Surrogate-model predictions

Crystal & Space group & Case & Functional & Result \\
\hline
ZrO2 & P42/nmc & He migration by the interstitial mechanism, tetragonal, charge 0 & surrogate DFT-HSE06 & migration barrier 1.28 eV \\
θ-Al$_2$O$_3$ & - & migration of the Se interstitial, charge state -2 & ML-estimated DFT-r2SCAN & migration barrier 1.23 eV \\
o-HfO$_2$ & Pca2$_1$, orthorhombic & K–Mo defect pair (K$_\text{i}$–Mo$_\text{Hf}$) & ML-estimated DFT-HSE06 & binding energy (positive if they attract) (between neutral defects) 1.72 eV \\
Cu$_2$O & Pn$\bar{3}$m, cubic & Mo–Lu defect pair (Mo$_\text{Cu}$–Lu$_\text{Cu}$) & ML-DFT-HSE06 & binding energy (positive if they attract) (Lu_Cu(+2) + Mo_Cu(+1) → Lu_Cu–Mo_Cu(+3)) -0.8 eV \\